ML estimates for known or invented materials:

With ML-r2SCAN+rVV10 with HSE06 band edges, we obtain for Cu(111) on BaF2(111) (fluorite structure) an electron barrier of 3.6 eV.
Calculations on the (112) surface of SrYTl (Pnma) with ML-PBEsol yield a surface energy of 0.8 J/m².
With ML-r2SCAN+rVV10 with HSE06 band edges, we obtain for the Bi<sub>2</sub>Te<sub>2</sub>Se(0001)/Sr<sub>4</sub>As<sub>2</sub>O(001) interface a valence offset (film less substrate) of -0.6 eV.
With ML-r2SCAN+rVV10 with HSE06 band edges, we obtain for C2/m Nb2Se(100) on Pnma Sb2Se3(100) (remark: this method failed a lab check) an electron barrier of 0.4 eV.
With ML-r²SCAN, we obtain for MnGa3NiCu4 (Cmmm) a predicted band gap of 0.0 eV.
Calculations on scandium pyrosilicate (C2/m, no. 12) with ML-r²SCAN (remark: without LO-TO splitting) yield a highest zone-center phonon frequency of 1132 cm⁻¹.
Calculations on sodium gadolinium lanthanum oxide (NaGdLa<sub>2</sub>O<sub>6</sub>) (P-1, no. 2) with ML-r2SCAN+U and HSE06 yield a static dielectric constant of 17.
Calculations on rubidium erbium chromium oxide (Rb<sub>2</sub>ErCrO<sub>6</sub>) (P2<sub>1</sub>/c, no. 14) with ML-HSEsol (remark: 4f levels left out) yield a predicted band gap of 1.3 eV.
With ML-BEEF-vdW, on RPBE's structures, we obtain for the (221) surface plane of platinum cobalt silicide (Pt<sub>2</sub>CoSi<sub>2</sub>) (Pnnm, no. 58) an adsorption energy of H by BEEF-vdW of -0.4 eV.
With ML-r²SCAN, we obtain for barium tin oxide (Ba<sub>2</sub>Sn<sub>3</sub>O<sub>8</sub>) (P6<sub>3</sub>mc, no. 186) an electronic permittivity by r2SCAN of 3.5.
With ML-r2SCAN+rVV10, we obtain for Ir(001) on MgB-ended MgB2(10−14) (aluminium diboride structure) (remark: this method failed a lab check) a work of separation of 4.4 J/m².
With ML-r2SCAN+rVV10 with HSE06 band edges, we obtain for In(101) on C(110) (diamond structure) an electron barrier of 4.1 eV.
Calculations on amorphous Fe50Co50 with ML-r²SCAN (remark: a learned potential made the glass) yield a formation energy of 0.0 eV/atom.
Calculations on a-Ta<sub>0.52</sub>Sn<sub>0.28</sub>Lu<sub>0.2</sub>O<sub>2.16</sub> with ML-r2SCAN+rVV10 (remark: a learned potential made the glass) yield a density of 7.8 g/cm³.
With ML-r2SCAN+U and HSE06, we obtain for rubidium iron tetrafluoride (Pbcm, no. 57) a static dielectric constant of 8.
Calculations on V(110) on TaB(101) (CrB structure) with ML-r2SCAN+rVV10 (remark: this method failed a lab check) yield a work of separation of 5.1 J/m².
With ML-HSE06 with spin–orbit coupling, we obtain for In<sub>0.1875</sub>Ga<sub>0.8125</sub>As<sub>0.6875</sub>Sb<sub>0.3125</sub>/Zn<sub>0.8125</sub>Hg<sub>0.1875</sub>Se, pseudomorphic on GaAs(110) (remark: this method failed a lab check) a hole barrier from the first layer into the second of 1.2 eV.
Calculations on zirconium osmium oxide (ZrOsO<sub>4</sub>) (P1, no. 1) with ML-HSE06 yield a predicted band gap of 1.2 eV.
Calculations on β-Al1.5In0.25Ga0.25O3/β-Al0.25In0.25Ga1.5O3 on β-Al1.25In0.25Ga0.5O3(010) with an ML model of a dielectric-dependent hybrid with spin–orbit coupling (remark: this method failed a lab check) yield an electron barrier from the first layer into the second of -1.0 eV.
Calculations on the (110) surface plane of MnMg intermetallic (Cmmm, no. 65) with ML-PBEsol yield a work function of 3.6 eV.
With ML-r²SCAN, we obtain for a-Ge<sub>0.62</sub>Si<sub>0.07</sub>S<sub>0.31</sub> (remark: a learned potential made the glass) a static dielectric constant of 19.
With ML-r²SCAN, we obtain for CdSb2Br2 (R-3m) a predicted band gap of 1.1 eV.
With ML-r²SCAN, we obtain for the (0001) surface plane of iron tantalum carbide (FeTaC<sub>2</sub>) (P6<sub>3</sub>/mmc, no. 194) a work function of 4.0 eV.
Calculations on LiGaCuNiSn<sub>2</sub> (Pm, no. 6) with ML-r²SCAN yield a predicted band gap of 0.0 eV.